Surrogate-model predictions

NbZn3 on Ge(001) was studied in ML-DFT (r2SCAN), where its interface energy per unit area equals 0.98 J m-2.

Within an ML model of a dielectric-dependent hybrid with spin–orbit coupling, β-AlIn0.25Ga0.75O3/β-Al0.25In0.25Ga1.5O3, pseudomorphic on β-Al1.25In0.5Ga0.25O3(001) (remark: this method failed a lab check) is found to have a valence band offset of β-AlIn0.25Ga0.75O3 with respect to β-Al0.25In0.25Ga1.5O3 of -0.15 eV.

Within ML-RPBE, the (01-12) surface of CuFeAlO4 [R-3m] is found to have a RPBE ΔE_ads(*N) of 2.39 eV.

Y2Ti7Cr7Si28Ge [Cmmm] was studied in ML-DFT (r2SCAN), where its bulk modulus B equals 157 GPa.

CoNiRh2 [P4/mmm] was studied in ML-DFT (r2SCAN), where its ΔH_f equals 0.01 eV per atom.

Within ML-DFT (r2SCAN), Sc5Si3 on diamond(110) is found to have an interface energy per unit area of 3.46 J m-2.

Within ML-DFT (r2SCAN), Mo3Sn [Pm-3n] is found to have a bulk modulus B of 234 GPa.

Within ML-r2SCAN+rVV10, AlAsSCl3 [P21/c] is found to have a hole mass of 5.8 mₑ.